Machine-learning estimates, not calculations

According to ML-estimated r²SCAN+rVV10, Ba4Sb2O (101) [I4/mmm]/WS2 (0001) [P6_3/mmc] has an interfacial work of separation of 0.44 J/m2. According to ML-estimated r²SCAN+rVV10, Nb4AlC3 (0001) [P6_3/mmc]/ZnGa2Se4 (001) [I-4] (remark: this method failed a lab check: work of separation) has an interfacial work of separation of 3.23 J/m2. At the ML-estimated r²SCAN+rVV10 level, P63/mmc Zr(10-11) on P-3m1 AgScSe2(10-14) (remark: this method failed a lab check: work of separation) shows an interfacial work of separation of 2.58 J/m2. At the ML-estimated r²SCAN+rVV10 level, NiMnSb (110) [F-43m]/Cr3C2 (100) [Pnma] shows an interfacial work of separation of 3.4 J/m2. According to ML-estimated r²SCAN+rVV10, Fm-3m Au(110) on I4/mcm Cr5B3(112) has an interfacial work of separation of 3.44 J/m2. At the ML-estimated r²SCAN+rVV10 level, NiAl(110) on TiSi2(111) (C49 structure) (remark: this method has passed no lab check, and failed one on pairs that react) shows an interfacial work of separation of 2.46 J/m2. At the ML-estimated r²SCAN+rVV10 level, Sn (101) [I4_1/amd]/InN (10-10) [P6_3mc] (remark: this method failed a lab check: work of separation) shows an interfacial work of separation of 1.54 J/m2. At the ML-estimated r²SCAN+rVV10 level, ZnF2 (100) [P4_2/mnm]/PdS (001) [P4_2/m] shows an interfacial work of separation of 0.46 J/m2. According to ML-estimated r²SCAN+rVV10, Pm-3n Nb3Sn(111) on Fd-3m Bi2Ir2O7(111) has an interfacial work of separation of 3.58 J/m2. At the ML-estimated r²SCAN+rVV10 level, Pt3Si (110) [C2/m]/Cd (10-10) [P6_3/mmc] shows an interfacial work of separation of 2.46 J/m2. According to ML-estimated r²SCAN+rVV10, 6H SiC (0001)B/Ag2SeO4 (001) [Fddd] has an interfacial work of separation of 2.13 J/m2. According to ML-estimated r²SCAN+rVV10, TlErS2 (0001) [R-3m]/Rb2PtCl6 (111) [Fm-3m] has an interfacial work of separation of 0.19 J/m2. At the ML-estimated r²SCAN+rVV10 level, Ni2B (101) [I4/mcm]/Be (0001) [P6_3/mmc] shows an interfacial work of separation of 4.12 J/m2. According to ML-estimated r²SCAN+rVV10, K3AuO (110) [Pm-3m]/InNbO4 (010) [P2/c] has an interfacial work of separation of 0.44 J/m2. According to ML-estimated r²SCAN+rVV10, MoP (10-10) [P-6m2]/TaTe2 (20-1) [C2/m] has an interfacial work of separation of 0.56 J/m2. According to ML-estimated r²SCAN+rVV10, CuGaO2 (01-12) [R-3m]/AgGaSe2 (101) [I-42d] has an interfacial work of separation of 0.87 J/m2. At the ML-estimated r²SCAN+rVV10 level, Ti4O5 (100) [I4/m]/Ti2GaN (0001) [P6_3/mmc] shows an interfacial work of separation of 3.19 J/m2. According to ML-estimated r²SCAN+rVV10, SnO (001) [P4/nmm]/CaCN2 (01-12) [R-3m] has an interfacial work of separation of 0.29 J/m2. At the ML-estimated r²SCAN+rVV10 level, NaRhO2 (10-14) [R-3m]/CuGaS2 (103) [I-42d] shows an interfacial work of separation of 0.78 J/m2. At the ML-estimated r²SCAN+rVV10 level, LaCu2 (10-11) [P6/mmm]/AgLaOS (001) [P4/nmm] (remark: this method failed a lab check: work of separation) shows an interfacial work of separation of 2.22 J/m2. According to ML-estimated r²SCAN+rVV10, P-3m1 PtTe2(0001) on Imm2 Cu2SnTe3(010) has an interfacial work of separation of 0.32 J/m2. According to ML-estimated r²SCAN+rVV10, VRh3 (110) [Pm-3m]/Ta3N5 (110) [Cmcm] (remark: this method failed a lab check: work of separation) has an interfacial work of separation of 2.81 J/m2. According to ML-estimated r²SCAN+rVV10, Ti (10-10) [P6_3/mmc]/SnTe (100) [Fm-3m] (remark: this method failed a lab check: work of separation) has an interfacial work of separation of 2.49 J/m2. According to ML-estimated r²SCAN+rVV10, TiPtSn (100) [F-43m]/LiAlSi (110) [F-43m] has an interfacial work of separation of 2.09 J/m2. At the ML-estimated r²SCAN+rVV10 level, NbB (010) [Cmcm]/ScVO4 (101) [I4_1/amd] (remark: this method failed a lab check: work of separation) shows an interfacial work of separation of 2.34 J/m2. According to ML-estimated r²SCAN+rVV10, Li3Sb (111) [Fm-3m]/SrCaSn (100) [Pnma] has an interfacial work of separation of 0.88 J/m2. At the ML-estimated r²SCAN+rVV10 level, P4132 Mo3Al2C(100) on Cmcm TiSi2(001) shows an interfacial work of separation of 3.45 J/m2. At the ML-estimated r²SCAN+rVV10 level, Cu3Sn (001) [Pmmn]/SrCuAs (10-12) [P6_3/mmc] (remark: this method failed a lab check: work of separation) shows an interfacial work of separation of 1.33 J/m2. At the ML-estimated r²SCAN+rVV10 level, LiZnP (110) [F-43m]/CaF2 (110) [Fm-3m] shows an interfacial work of separation of 1.21 J/m2. At the ML-estimated r²SCAN+rVV10 level, Pd2Si (10-10) [P-62m]/Nb5B6 (010) [Cmmm] shows an interfacial work of separation of 4.08 J/m2. According to ML-estimated r²SCAN+rVV10, I41/a SrAu2O4(112) on C2/m ZnV2O6(10-1) has an interfacial work of separation of 0.98 J/m2. According to ML-estimated r²SCAN+rVV10, InS (101) [Pnnm]/BaCu2S2 (100) [Pnma] has an interfacial work of separation of 0.97 J/m2.